Surrogate-model predictions

Compound; Functional; Work of separation [J/m²]
P-3m1 Tm2O2S(0001) on Fm-3m Rb2Se(111); estimated r²SCAN+rVV10; 0.25